Approximate values from a learned model:

We ran ML-RPBE on the (011) surface of YCuGa in Pnma and found that its adsorption energy of H by RPBE is -0.56 eV. We ran ML-RPBE on the (0001) surface of LuPdAl in P-62m and found that its adsorption energy of C by RPBE is 2.19 eV. When a (301)-oriented Sr2OsC2 surface in Pnma, no. 62 is calculated with ML-RPBE, the adsorption energy of CO by RPBE is -1.51 eV. When a (010)-oriented Ti3Mn4Co12B5 surface in P1, no. 1 is calculated with ML-r²SCAN, the adsorption energy of H by r2SCAN is -0.95 eV. We ran an ML model of the study of adsorption in HSE06 (starting from r²SCAN's structures) on a (010)-oriented Zr6IrCu5 surface in Cmmm, no. 65 and found that its adsorption energy of CO by HSE06 is -2.71 eV. We ran an ML model of the study of adsorption in HSE06 (starting from r²SCAN's structures) on a (110)-oriented LiNiN surface in Pmc2_1, no. 26 and found that its adsorption energy of S by HSE06 is -1.09 eV. When the (114) surface of CsAlTe2 in I-42d is calculated with an ML model of the study of adsorption in HSE06+D4 (starting from r²SCAN's structures), the adsorption energy of H by HSE06+D4 is 0.72 eV. We ran an ML model of the study of adsorption in HSE06+D4 (starting from r²SCAN's structures) on the (110) surface of CaYMo2O8 in I-4 and found that its adsorption energy of OH by HSE06+D4 is -0.76 eV.